# Neural-network predictions for possibly hypothetical materials (not simulated directly)

Task: estimate the ML-r2SCAN+rVV10 result for the (110) face of scandium titanium niobium oxide (ScTiNbO$_6$) (P4$_2$nm).
Answer: ionization energy 7.60 eV

Task: estimate the ML-r²SCAN result for the (001) surface of CsZr4O4(VO4)3 (P-42m).
Answer: ionization energy 5.45 eV

Task: estimate the ML-r2SCAN+rVV10 result for the (110) face of lead platinum oxide (Pb$_2$PtO$_4$) (Pbam).
Answer: ionization energy 3.85 eV

Task: estimate the ML-r²SCAN result for the (10$\bar{1}$2) face of erbium yttrium sulfide (ErYS$_3$) (P3$_1$) (remark: 4f levels left out).
Answer: ionization energy 5.96 eV

Task: estimate the ML-r2SCAN+rVV10 result for the (11$\bar{1}$) face of protactinium selenide (Pa$_2$Se$_5$) (C2/c).
Answer: ionization energy 5.71 eV

Q: What does ML-r2SCAN+rVV10 give for the (010) surface of NaCsMgSiS4 (Pc)?
A: The ionization energy is 5.06 eV.

Task: estimate the ML-r²SCAN result for the (101) surface of ScAlSnO5 (Pnma).
Answer: ionization energy 6.80 eV

Task: estimate the ML-r2SCAN+rVV10 result for the (110) face of potassium samarium tungsten oxide (KSmW$_2$O$_8$) (C2/c) (remark: 4f levels left out).
Answer: ionization energy 6.70 eV